# Machine-learning estimates for real and hypothetical materials

| Compound | Symmetry | System | Theory | Remark | Result |
|---|---|---|---|---|---|
| Ti₄Ca₃RaO₁₂ | I4mm | - | ML-r²SCANh | - | high-frequency dielectric constant ε_∞ 5.0 |
| Hg₂MgSe₃ | Imm2 | hydrogen in an interstitial position (Hᵢ), under the most favorable growth conditions for the defect | ML-r²SCAN+rVV10 with HSE06 band edges | further charges may be stable | defect formation energy E^f for a mid-gap Fermi level 0.9 eV |
| AlCuS₂ | C222 | copper–sulfur anti-site defect pair, charge: 0 | ML-r²SCAN+rVV10 | - | formation energy of a close antisite pair 4.1 eV |
| Ac2AsCl3 | Pbcn | - | ML-r2SCAN | - | electron effective mass m* 0.6 m₀ |